Surrogate-model predictions

Within ML-r²SCAN+rVV10, Fm-3m NbC(100) on P63/mmc Ru(10-10) is found to have a work of separation W_sep of 3.5 J m⁻². Within ML-r²SCAN+rVV10, Cmcm YGe3(010) on Fm-3m Au(111) is found to have a work of separation W_sep of 2.7 J m⁻². Within ML-r²SCAN+rVV10, a film of neodymium diselenide (100) on VFeSb(100) is found to have a work of separation W_sep of 1.9 J m⁻². Within ML-r²SCAN+rVV10, a film of magnesium aluminate (100) on cesium lead chloride (100) is found to have a work of separation W_sep of 0.9 J m⁻². a film of platinum silicide (011) on V₃S(110) was studied in ML-r²SCAN+rVV10, where its work of separation W_sep equals 2.9 J m⁻². Within ML-r²SCAN+rVV10, a film of ScPt(110) on NaTmS₂(10-14) (remark: this method failed a lab check: work of separation) is found to have a work of separation W_sep of 1.3 J m⁻². Within ML-r²SCAN+rVV10, a film of Hf₅Te₄(110) on ruthenium diantimonide (010) (remark: this method failed a lab check: work of separation) is found to have a work of separation W_sep of 0.9 J m⁻². Within ML-r²SCAN+rVV10, a film of Ta₂AlC(0001) on YRh₂(111) is found to have a work of separation W_sep of 4.1 J m⁻². Within ML-r²SCAN+rVV10, Fm-3m Ni(100) on R-3m Bi(01-12) is found to have a work of separation W_sep of 2.4 J m⁻². Within ML-r²SCAN+rVV10, a film of Nb₃B₄(001) on Rb₂PtS₂(001) (remark: this method failed a lab check: work of separation) is found to have a work of separation W_sep of 0.4 J m⁻². a film of magnesium selenide (100) on thorium oxytelluride (001) was studied in ML-r²SCAN+rVV10, where its work of separation W_sep equals 0.3 J m⁻². Within ML-r²SCAN+rVV10, a film of Pt₂Te₃(0001) on copper indium diselenide (110) (remark: this method failed a lab check: work of separation) is found to have a work of separation W_sep of 0.3 J m⁻². a film of copper monotelluride (001) on silicon triboride (010) was studied in ML-r²SCAN+rVV10 (remark: this method failed a lab check: work of separation), where its work of separation W_sep equals 0.6 J m⁻². a film of gallium arsenide (111)B on RbYS₂(0001) was studied in ML-r²SCAN+rVV10, where its work of separation W_sep equals 0.6 J m⁻². Within ML-r²SCAN+rVV10, a film of tellurium dioxide (100) on barium germanate (001) is found to have a work of separation W_sep of 0.7 J m⁻². Within ML-r²SCAN+rVV10, yttrium orthovanadate (110) (zircon structure) with a bismuth(0001) overlayer (remark: this method failed a lab check: a work of adhesion's change between two substrates) is found to have a work of separation W_sep of 0.3 J m⁻². Im-3m Mo(110) on R-3c InF3(10-11) was studied in ML-r²SCAN+rVV10 (remark: this method failed a lab check: work of separation), where its work of separation W_sep equals 2.2 J m⁻². Within ML-r²SCAN+rVV10, I-43d Sc4C3(110) on Pnma LaScO3(001) is found to have a work of separation W_sep of 1.8 J m⁻². a film of diiridium phosphide (110) on lithium cobalt oxide (10-14) was studied in ML-r²SCAN+rVV10 (remark: this method failed a lab check: work of separation), where its work of separation W_sep equals 1.5 J m⁻². Within ML-r²SCAN+rVV10, a film of hexagonal silicon nitride (10-10) on lithium niobite (0001) is found to have a work of separation W_sep of 2.1 J m⁻². Within ML-r²SCAN+rVV10, a film of LaCu₂(10-10) on pentatitanium trisilicide (0001) is found to have a work of separation W_sep of 3.3 J m⁻². a film of rhenium(10-11) on potassium hydride (100) was studied in ML-r²SCAN+rVV10 (remark: this method failed a lab check: work of separation), where its work of separation W_sep equals 1 J m⁻². Within ML-r²SCAN+rVV10, a film of tantalum iridium telluride (001) on hafnium diselenide (0001) (remark: this method failed a lab check: work of separation) is found to have a work of separation W_sep of 0.3 J m⁻². Within ML-r²SCAN+rVV10, Im-3m W(110) on I4/mmm Gd2BiO2(103) is found to have a work of separation W_sep of 2.6 J m⁻². Within ML-r²SCAN+rVV10, a film of potassium zinc fluoride (100) on cubic strontium zirconate (100) is found to have a work of separation W_sep of 2.4 J m⁻². P-6m2 WN(10-12) on I4/mmm Ca2ZnN2(001) was studied in ML-r²SCAN+rVV10 (remark: this method failed a lab check: work of separation), where its work of separation W_sep equals 2.8 J m⁻². a film of CaGa₂As₂(11-20) on neodymium oxytelluride (103) was studied in ML-r²SCAN+rVV10, where its work of separation W_sep equals 0.8 J m⁻². I4/m Ga2Te5(100) on Pnma PbBr2(001) was studied in ML-r²SCAN+rVV10, where its work of separation W_sep equals 0.2 J m⁻². Within ML-r²SCAN+rVV10, a film of protactinium nitride (100) on copper tantalum sulfide (100) (remark: this method failed a lab check: work of separation) is found to have a work of separation W_sep of 1.7 J m⁻². titanium dioxide (101) (anatase structure) with a ruthenium(0001) overlayer was studied in ML-r²SCAN+rVV10 (remark: this method failed a lab check: a work of adhesion's change between two substrates), where its work of separation W_sep equals 1.4 J m⁻². Within ML-r²SCAN+rVV10, a film of Hf₂Ge(211) on SrMg₂N₂(0001) (remark: this method failed a lab check: work of separation) is found to have a work of separation W_sep of 1.6 J m⁻². a film of scandium monogermanide (010) on copper monotelluride (001) was studied in ML-r²SCAN+rVV10, where its work of separation W_sep equals 1 J m⁻².